crystal  space group  method  remark  result
Ni6Au3Se2S4  Cmcm  ML-HSE  -  estimated electronic band gap 0.00 eV
a-As-Se-Ga-Ge (36 at.% Se, 21 at.% Ga and 6 at.% Ge, balance As)  -  ML-r²SCAN+rVV10  a learned potential made the glass  density (d) 4.78 g/cc